Estimates from a network trained on simulations for materials that may not exist.

formula	space group	case	method	median phonon lifetime (heat-carrying modes) [ps]
cubic HfSe2S	I-43m, no. 217	at T = 300 K	ML-r2SCAN+rVV10	9
triclinic NbCrGaF11	P-1, no. 2	at T = 300 K	ML-r2SCAN+U	5